Estimates for ideal, clean interfaces

ML-estimated r2SCAN+rVV10 gives Ta2B (211) [I4/mcm] on top of KSmS2 (10-14) [R-3m] (remark: this method failed a lab check: work of separation) a work of separation of 1.65 J/m².
ML-estimated r2SCAN+rVV10 gives P6/mmm CoSn(0001) on P63/mmc NbSe2(0001) a work of separation of 1.57 J/m².
ML-estimated r2SCAN+rVV10 predicts that Co (0001) deposited on TiAl-terminated Ti3AlN (111) (remark: this method has passed no lab check, and failed one on pairs that react) has a work of separation of 4.76 J/m².
ML-estimated r2SCAN+rVV10 gives Ba5Sb4 (201) [Cmce] on top of YNiSb (110) [F-43m] a work of separation of 1.56 J/m².
ML-estimated r2SCAN+rVV10 gives HgIn (10-14) [R-3m] on top of BeSiN2 (100) [Pna21] (remark: this method failed a lab check: work of separation) a work of separation of 1.37 J/m².
ML-estimated r2SCAN+rVV10 predicts that VB (010) [Cmcm] on top of LaTe (100) [Fm-3m] has a work of separation of 2.27 J/m².
ML-estimated r2SCAN+rVV10 predicts that ZrNi3 (10-10) [P63/mmc] on top of Co (10-11) [P63/mmc] has a work of separation of 4.49 J/m².
ML-estimated r2SCAN+rVV10 predicts that Na (110) deposited on 4H-type SiC (11−20) (remark: this method failed its lab check) has a work of separation of 1.23 J/m².